Machine-learning estimates (not simulated directly).

Q: What does ML-HSE06 with spin-orbit coupling where it matters, over all directions give for the lanthanum scandium oxide La$_{3}$ScO$_{6}$ (#206)?
A: The electron effective mass is 0.72 m_e.

Q: What does ML-r2SCAN+U give for MnNiGeF$_{5}$ (#15)?
A: The electron effective mass is 3.9 m_e.

Q: What does ML-r2SCAN+rVV10, without spin-orbit coupling, over all directions give for ordered CeSe₀.₅S₂.₅ (P1)?
A: The electron effective mass is 16.9 m_e.

Task: estimate the ML-r2SCAN+rVV10 result for C$_{8}$H$_{10}$N$_{8}$O$_{4}$Zn$_{2}$ (#38).
Answer: electron effective mass 6.1 m_e

Task: estimate the ML-r2SCAN+rVV10 result for Ca5MgSe6 (C2/m).
Answer: electron effective mass 0.41 m_e

Q: What does ML-r2SCAN+U give for Si$_{3}$O$_{5}$ (#1)?
A: The electron effective mass is 1.76 m_e.

Task: estimate the ML-r2SCAN+rVV10 result for Si11H7FO6 (Cmcm).
Answer: electron effective mass 1.10 m_e

Q: What does ML-r2SCAN+rVV10 give for Pa$_{3}$CsO$_{2}$N$_{4}$ (#12)?
A: The electron effective mass is 4.3 m_e.

Q: What does ML-r²SCAN give for Ca$_{2}$BN$_{2}$Br (#11)?
A: The electron effective mass is 0.46 m_e.

Task: estimate the ML-r2SCAN+U result for FeYO2Cl (P21/m).
Answer: electron effective mass 3.0 m_e

Q: What does ML-r²SCAN give for the sodium aluminum hydride NaAlH$_{3}$ (#14)?
A: The electron effective mass is 0.69 m_e.

Task: estimate the ML-r²SCAN result for Cs3LuF6 (I4/m).
Answer: electron effective mass 0.49 m_e

Task: estimate the ML-HSE06 with spin-orbit coupling where it matters, over all directions result for the calcium zinc oxide CaZnO$_{2}$ (#156).
Answer: electron effective mass 0.35 m_e

Q: What does ML-r²SCAN give for LaTa6CuAs6O33 (I4/m)?
A: The electron effective mass is 5.3 m_e.

Q: What does ML-r2SCAN+rVV10 give for C$_{14}$H$_{18}$ClNO$_{3}$ (#2)?
A: The electron effective mass is 8.3 m_e.

Q: What does ML-r2SCAN+rVV10 give for CsRbCd2As2S6 (P21/c)?
A: The electron effective mass is 1.66 m_e.

Q: What does ML-r²SCAN give for the cesium strontium neptunium oxide CsSrNp$_{2}$O$_{7}$ (#78)?
A: The electron effective mass is 3.7 m_e.

Q: What does ML-r²SCAN give for Mo$_{2}$ZnZrBa$_{2}$O$_{11}$ (#99)?
A: The electron effective mass is 1.17 m_e.

Q: What does ML-r2SCAN+rVV10 give for C$_{3}$H$_{5}$F$_{3}$MnN$_{2}$ (#15)?
A: The electron effective mass is 7.1 m_e.

Task: estimate the ML-r²SCAN result for the magnesium aluminum oxide Mg$_{13}$Al$_{2}$O$_{16}$ (#12).
Answer: electron effective mass 0.38 m_e

Task: estimate the ML-r²SCAN result for Gd3BTeS3O5 (P-1).
Answer: electron effective mass 1.78 m_e

Q: What does ML-r2SCAN+rVV10 give for the lanthanum indium selenide LaInSe$_{2}$ (#166)?
A: The electron effective mass is 1.03 m_e.

Q: What does ML-r2SCAN+U give for PbMnAs$_{2}$O$_{8}$ (#12)?
A: The electron effective mass is 6.4 m_e.

Task: estimate the ML-r2SCAN+rVV10 result for Rb3NaCaPuBr10 (R-3m).
Answer: electron effective mass 15.1 m_e

Task: estimate the ML-r2SCAN+U result for SrVSbO$_{4}$F$_{2}$ (#14).
Answer: electron effective mass 13.0 m_e

Q: What does ML-r2SCAN+rVV10 give for C$_{8}$H$_{20}$N$_{6}$NiS$_{2}$ (#2)?
A: The electron effective mass is 11.9 m_e.

Q: What does ML-r2SCAN+U give for MoLi$_{2}$P$_{5}$O$_{15}$ (#11)?
A: The electron effective mass is 2.54 m_e.

Q: What does ML-r2SCAN+rVV10 give for TlCsI₂ (Amm2)?
A: The electron effective mass is 0.47 m_e.

Q: What does ML-r²SCAN give for Bi$_{4}$Al$_{3}$Mn$_{2}$HO$_{18}$ (#1)?
A: The electron effective mass is 3.4 m_e.

Q: What does ML-r²SCAN give for Ba2SnS3F2 (Pnma)?
A: The electron effective mass is 1.02 m_e.

Task: estimate the ML-r2SCAN+U result for TiTaO4 (I41md).
Answer: electron effective mass 2.07 m_e

Q: What does ML-r²SCAN give for the gadolinium copper cobalt sulfide Gd$_{3}$CuCoS$_{7}$ (#1)?
A: The electron effective mass is 5.0 m_e.